Values estimated by a neural network for known or invented materials.

* La4Hf3Th7Ni3Pd [P1]: ML-DFT (r2SCAN) formation energy from the elements -0.17 eV atom⁻¹
* TaVMoIr [F-43m]: ML-DFT (r2SCAN) formation energy from the elements -0.40 eV atom⁻¹
* Hf3Cu11Bi3S3 [C2/c]: ML-DFT (r2SCAN) formation energy from the elements -0.35 eV atom⁻¹
* KPtPS4 [I4/mcm]: ML-r²SCAN+rVV10 formation energy from the elements -0.72 eV atom⁻¹
* Y12ZnInGa4 [Amm2]: ML-r²SCAN+rVV10 formation energy from the elements -0.46 eV atom⁻¹
* Eu2Sr5Bi3P2 [I4/mmm]: ML-r²SCAN+rVV10 formation energy from the elements -1.22 eV atom⁻¹
* Ca2Sc9V3Cu16Rh3 [Pc]: ML-DFT (r2SCAN) formation energy from the elements -0.28 eV atom⁻¹
* Ba3In2MoO9 [P-3m1]: ML-DFT (r2SCAN) formation energy from the elements -2.52 eV atom⁻¹